crystal  space group  method  bulk modulus [GPa]
Sc2CoPt3As4  P-4m2, tetragonal  ML-r2SCAN  136
SrZn5Ni4Ir6  I4/mmm, tetragonal  ML-r2SCAN  173
DyTcAl  Imma, orthorhombic  ML-PBEsol  126
Ag9Ir17Te  Imm2, orthorhombic  ML-r2SCAN  208
Pu2Ga  P63/mmc, hexagonal  ML-r2SCAN  55
ZrRhZn2  Pmmn, orthorhombic  ML-r2SCAN  143
RuH4  I-43d, cubic  ML-r2SCAN  53
Sr3Nb2VO9  P-3m1, trigonal  ML-r2SCAN+U  164
ScNb2Al4  I4/mmm, tetragonal  ML-r2SCAN  126
Pt7PdHg16  R-3  ML-r2SCAN  95
ZrSi17N24  Pm  ML-r2SCAN  230
La2CoAg  P4/mmm, tetragonal  ML-r2SCAN  52
La14TlAsP9Se3  C2221  ML-r2SCAN  71
Zr13Si2Ni2Pt3  Ibam  ML-r2SCAN  135
Zn2AuO4H  R-3m, rhombohedral  ML-r2SCAN+U  132
LiMg6Rh2  P42/mnm, tetragonal  ML-r2SCAN  64
Ca2RbIn2  C2/m  ML-r2SCAN  20.2
CuRu2(Ta2O7)2  P-1, triclinic  ML-r2SCAN  201
SrAl2ThO6  I4/mmm  ML-r2SCAN  204
CoZn5  Cmmm, orthorhombic  ML-r2SCAN  110
γ-Bi2MoO6  -  ML-r2SCAN  60
Pu2Tl2InCu4BS10  Pnma, orthorhombic  ML-r2SCAN  50.3
Ba4GaGe3  Pmm2  ML-r2SCAN  31.0
Sr7Cu16ZnO24  Pm, monoclinic  ML-r2SCAN+U  103
TiNbC  C2/m  ML-r2SCAN  184
Y2OsO6  P-62m  ML-r2SCAN  164
Fe27Ge8C2  I-43d, cubic  ML-r2SCAN  159
Dy3HfTaN4O3  Pnma, orthorhombic  ML-r2SCAN  183
SrNi4Co2  P42/mnm, tetragonal  ML-r2SCAN  123
Hg2RuPt3O11  Pmmm, orthorhombic  ML-r2SCAN  196
TaRuZnSi2  I-4m2, tetragonal  ML-r2SCAN  200
ordered MoOBr0.5Cl2.5  P21, monoclinic  ML-r2SCAN+U  10.3